{"compound": "Y6SbP4", "space_group": "Cmcm", "method": "ML-r²SCAN+rVV10", "predicted band gap with spin-orbit coupling [eV]": 0.0}
{"compound": "Rb2IrCl6", "space_group": "Fm-3m", "method": "ML-r²SCAN+rVV10", "predicted band gap with spin-orbit coupling [eV]": 0.0}
{"compound": "Ni3PtAs8", "space_group": "R-3", "method": "ML-DFT (r2SCAN)", "predicted band gap with spin-orbit coupling [eV]": 0.0}
{"compound": "La8V4Te9I", "space_group": "I-4m2", "method": "ML-DFT (r2SCAN)", "predicted band gap with spin-orbit coupling [eV]": 0.0}